Surrogate-model predictions

Compound, Space group, Case, Functional, Result
SiC, P63mc, "interstitial Ti diffusion, 4H, charge +4", ML-predicted r2SCAN, diffusion barrier 2.78 eV
TiO2, P42/mnm, "Sn migration by the interstitial mechanism, rutile, charge +2", ML-predicted r2SCAN, diffusion barrier 1.39 eV
ZnO, P63mc, "+1 state of Fe interstitial, wurtzite", estimated HSE06, kinetic barrier to long-range diffusion 0.47 eV
silicon, -, Si-site Sn with an adjacent Si vacancy in charge state +1, estimated HSE06, long-range migration barrier 1.68 eV
GaP, F-43m, "interstitial Br diffusion, zinc-blende, charge -1", estimated HSE06, energy barrier for diffusion (excluding formation) 0.95 eV
La2O3, -, "Ta atom at an interstitial site with charge +2, hexagonal", surrogate HSE06, migration barrier 1.68 eV
AlAs, -, "interstitial P atom, q = 0, zinc-blende", ML-estimated r2SCAN, long-range migration barrier 0.79 eV
Al2O3, -, "Na on Al moving with a neighbouring V_Al with charge -5, corundum", ML-estimated HSE06, diffusion barrier 2.37 eV
TiC, -, "vacancy-assisted Mg on Ti sites (with V_Ti), rock-salt", estimated r2SCAN, migration barrier 4.96 eV
BAs, F-43m, "Br migration by the interstitial mechanism, zinc-blende, charge +3", estimated r2SCAN, migration enthalpy 2.31 eV
cuprite Cu2O, -, interstitially diffusing W in the +2 charge state, ML-estimated r2SCAN, kinetic barrier to long-range diffusion 1.3 eV
ZnSe, F-43m, "mobile interstitial Au, q = -1, zinc-blende", surrogate HSE06, migration barrier 0.88 eV
zinc-blende GaAs, -, interstitially diffusing Zr [+4], ML-predicted r2SCAN, rate-limiting migration barrier 2.28 eV
ZnS, -, "Si_Zn with a neighbouring V_Zn [-2], zinc-blende", ML-HSE06, migration barrier 1.99 eV
β-Si3N4, -, Sb in interstitial configuration with charge +1, estimated r2SCAN, rate-limiting migration barrier 0.11 eV
fcc Ni, -, Ni-site Sr with an adjacent Ni vacancy, ML-predicted r2SCAN, migration enthalpy 1.78 eV